These calculated values have been blurred a little, so none is exact

wurtzite ZnO, nearest-neighbor pair of a H_i interstitial and In on the Zn site | approximate HSE06 | binding energy of the pair in charge state 0: -0.65 eV
α-quartz SiO2 (P3221), B-on-Si substitution next to one Ga atom in place of a host Si atom | approximate HSE06 | E_C − ε(-1/-2): 3.5 eV
Al2O3 (R-3c), interstitially diffusing S, q = -2, corundum | approximate r2SCAN | migration barrier (in all three dimensions): 2.43 eV
orthorhombic Si2N2O, O-on-N substitution paired with one H atom in an interstitial position at nearest-neighbour distance | approximate HSE06 (remark: the host may rearrange around O_N–H_i(-2)) | position of the 0/-2 level above the VBM: 5.9 eV
polar orthorhombic HfO2 (Pca21), substitutional Si on the Hf sublattice paired with Si at a Hf site | approximate HSE06 (remark: the host may rearrange around Si_Hf–Si_Hf(+2)) | ε(+2/+1) measured down from the conduction band edge: 4.68 eV
GeO2, Cl_O + V_O complex [+3], α-quartz | approximate HSE06 (remark: The guest and the vacancy have formal charges of one sign, so they may repel, and be kept together only by the definition) | diffusion barrier (along [0 0 1]): 2.93 eV
4H-SiC (P63mc), B_C-F_i pair | approximate HSE06 | binding energy (Fermi level at mid-gap): 0.98 eV
wurtzite GaN, first-neighbour pair formed by a single O atom replacing N and one Zn atom in place of a host Ga atom | approximate HSE06 | energy released by the reaction O_N(+1) + Zn_Ga(-1) → O_N–Zn_Ga(0): 1.05 eV
diamond (C), nearest-neighbour pair of the H interstitial and one Mg atom in place of a host C atom | approximate HSE06 | E_B (neutral): 3.75 eV
β-Ga2O3, S occupying one O site with the V_O defect as its nearest neighbour | approximate HSE06 (remark: S_O–v_O(+6) may not be converged; the host may rearrange around S_O–v_O(+6)) | transition level above valence band (+6/+4): 0.28 eV
cubic BN, complex of C on the B site and C in place of one B atom | approximate HSE06 | Fermi-level-dependent binding energy at the valence band's top: -0.95 eV
wurtzite BeO, Be vacancy next to Li occupying one Be site | approximate HSE06 (remark: Li_Be–v_Be can rearrange into a lower defect) | binding energy (positive if they attract) (Li_Be(-1) + v_Be(-1) → Li_Be–v_Be(-2)): -0.12 eV
bixbyite In2O3, complex of Mo at an In site and interstitial H | approximate HSE06 | binding energy of the complex formed via Mo_In(+3) + H_i(+1) → Mo_In–H_i(+4): -1.16 eV
silicon, 1NN complex of an interstitial Na atom with the Zn-on-Si substitution | approximate HSE06 | binding energy of the pair in charge state -1: 0.97 eV
cubic Sc2O3 (Ia-3), F_O substitutional defect immediately neighbouring a vacant O site | approximate HSE06 | transition level above valence band (0/-1): 5.49 eV
rhombohedral LaAlO3, first-neighbour pair formed by the V_Al defect and a vacant O site | approximate HSE06 | CBM-referenced depth of ε(-1/-2): 1.09 eV
Cu (Fm-3m), vacancy-mediated Pt diffusion, fcc, on Cu's site, paired with a vacancy of Cu | approximate r2SCAN | energy barrier for diffusion (excluding formation) (in all three dimensions): 1.01 eV
bulk 2H-MoS2, complex of Cl at a site normally held by S and the W-on-Mo substitution at nearest-neighbour separation | approximate HSE06 | neutral binding energy: 0.7 eV
monoclinic ZrO2, Al substituting for Zr paired with a V_O vacancy | approximate HSE06 | binding energy (positive if they attract) (Al_Zr(-1) + v_O(0) → Al_Zr–v_O(-1)): 0.03 eV
ZB GaAs, Mg_Ga substitution paired with an O atom occupying an As site | approximate HSE06 | binding energy (positive if they attract) (between neutral defects): 1.44 eV
BAs (F-43m), Ti_B-V_B pair carrying total charge -2, zinc-blende | approximate HSE06 (remark: In r2SCAN, at the lowest form, the triplet lies only +0.22 eV from the closed shell before it relaxes, and it has a path only in the smaller cell) | migration barrier (in all three dimensions): 3.51 eV
wurtzite AlN (P63mc), Be at an Al site paired with an Y_Al substitution | approximate HSE06 (remark: the host may rearrange around Be_Al–Y_Al(+1)) | E(+1/0) − E_VBM: 0.63 eV
CaF2, +2 state of the interstitial Ge atom, fluorite-type | approximate r2SCAN (remark: r2SCAN's barrier changed by -0.34 eV from the smaller supercell to the larger, so it may not be converged in the cell's size) | migration barrier (in all three dimensions): 2.21 eV
hexagonal La2O3, Sn_La–V_La pair, q = -2 | approximate r2SCAN | migration barrier (within the (0 0 1) plane): 1.34 eV